Machine-learning estimates (not first-principles results)

At the ML-DFT-r2SCAN level, CoGaZr<sub>2</sub> [Pbcm] shows a bulk elastic modulus of 121 GPa.
At the ML-r2SCAN and HSE06 level, Zn3CuSi12O36 [Cc] shows a static ε<sub>r</sub> of 5.08.
According to ML-HSE06 + spin-orbit coupling, the junction between In<sub>x</sub>Ga<sub>1−x</sub>Sb (x = 0.4375) and AlAs<sub>1−x</sub>Sb<sub>x</sub> (x = 0.9375) grown on GaSb(001) (remark: this method failed a lab check) has a conduction band offset (AlAs<sub>0.0625</sub>Sb<sub>0.9375</sub> relative to In<sub>0.4375</sub>Ga<sub>0.5625</sub>Sb) of 0.56 eV.
At the ML-r2SCAN+rVV10 level, amorphous Se74Nb15Hf11 oxide (remark: a learned potential made the glass) shows a ΔE<sub>f</sub> of -1.65 eV atom⁻¹.
According to ML-r2SCAN+rVV10 with HSE06 band edges, P-3m1 TiSe2(0001) on P-4m2 Si3Ge(210) [diamond structure (310)] (remark: this method failed a lab check) has an n-type Schottky barrier height of 0.39 eV.
According to ML-HSE06 + spin-orbit coupling, the junction between In<sub>0.25</sub>Al<sub>0.25</sub>Ga<sub>0.5</sub>P and AlAs<sub>1−x</sub>P<sub>x</sub> (x = 0.6875) grown on GaAs(110) (remark: this method failed a lab check) has a conduction band offset (AlAs<sub>0.3125</sub>P<sub>0.6875</sub> relative to In<sub>0.25</sub>Al<sub>0.25</sub>Ga<sub>0.5</sub>P) of -0.33 eV.
At the ML-r2SCAN+rVV10 level, CdGaCl4 [P-1] shows a bulk elastic modulus of 14.6 GPa.
According to ML-DFT-r2SCAN, Hg<sub>3</sub>Sc<sub>2</sub>Zn<sub>3</sub> [Pmmm] has a modulus of rigidity of 33.7 GPa.
According to ML-DFT-r2SCAN, Ca<sub>2</sub>Hf<sub>4</sub>Mg<sub>5</sub>N<sub>16</sub>Ta<sub>2</sub>W<sub>2</sub> [P2<sub>1</sub>/c] has a modulus of rigidity of 160 GPa.
At the ML-r2SCAN+rVV10 level, Ba2HfMgSb2O11 [Immm] shows an estimated energy gap of 0.69 eV.
At the ML-PBE0 level, CoGa<sub>3</sub>O<sub>6</sub> [R3] shows a static ε<sub>r</sub> of 12.3.
According to ML-r2SCAN+rVV10, ZrS<sub>3</sub>(001)/BaAgP(0001) (remark: this method failed a lab check) has a work of separation of 0.85 J/m2.
At the ML-DFT-r2SCAN level, the neutral Nb vacancy (V<sub>Nb</sub>) in Nb<sub>2</sub>O<sub>6</sub>Sr [C2/c] (in the niobium-rich limit) shows an E<sub>f</sub> of 13.71 eV.
According to ML-r2SCAN+rVV10, Sr6Zr7Tl7Se26 [Pm] has a formation energy from the elements of -1.46 eV atom⁻¹.
At the ML-r2SCAN+rVV10 level, amorphous Si<sub>0.91</sub>Sc<sub>0.09</sub>O<sub>x</sub> (remark: a learned potential made the glass) shows a density (d) of 2.31 g/cm3.
According to ML-DFT-r2SCAN, amorphous Zn<sub>0.56</sub>Si<sub>0.28</sub>In<sub>0.16</sub>O<sub>x</sub> (remark: a learned potential made the glass) has an ε(0) of 10.4.
At the ML-r2SCAN+rVV10 level, BrF<sub>4</sub>Ga<sub>4</sub>I [Pbcm] shows an estimated energy gap of 2.41 eV.
At the ML model of a dielectric-dependent hybrid + spin-orbit coupling level, SrSn0.25Ti0.75O3/YAl0.5Sc0.5O3 on PbZr0.25Ti0.75O3(001) (remark: this method failed a lab check) shows a conduction band offset (YAl<sub>0.5</sub>Sc<sub>0.5</sub>O<sub>3</sub> relative to SrSn<sub>0.25</sub>Ti<sub>0.75</sub>O<sub>3</sub>) of 2.86 eV.
According to ML-RPBE, the (111) surface of CeAu3B [P4mm] has a H adsorption energy (RPBE) of -0.20 eV.
According to ML-r2SCAN with HSE06 band edges, the GaN(0001)/VIr interface (remark: this method failed a lab check) has an n-type Schottky barrier height of 1.20 eV.
At the ML-DFT-r2SCAN level, amorphous Ge35Zr33Nb32 oxynitride with 5% N (remark: a learned potential made the glass) shows an ε(0) of 15.9.
According to ML-r2SCAN+D4, AgNb<sub>3</sub>O<sub>12</sub>Th<sub>2</sub> [C2/c] (remark: without LO-TO splitting) has a maximum zone-center phonon frequency (no LO-TO splitting) of 838 cm-1.
According to ML-DFT-r2SCAN, a single rhodium impurity atom in Nb has a solution energy referenced to the solute's elemental chemical potential of -1.41 eV.
According to ML-DFT-r2SCAN, CaLi<sub>5</sub> [F-43m] has a resistivity ρ at 300 K of 14.1 μΩ-cm.